Surrogate-model predictions

cuprite Cu2O [Pn-3m], interstitial Ti (Ti_i) diffusion, q=+2
functional: estimated r²SCAN
migration barrier: 0.65 eV

rock-salt ZrN [Fm-3m], Na–vacancy pair moving on the N sublattice
functional: estimated r²SCAN
migration barrier: 3.5 eV

diamond-cubic Si [Fd-3m], interstitial Pt (Pt_i) diffusion, q=+1
functional: estimated HSE06
migration barrier: 0.33 eV

anatase TiO2 [I41/amd], interstitial I (I_i) diffusion, q=+3
functional: ML-predicted r²SCAN
migration barrier: 1.46 eV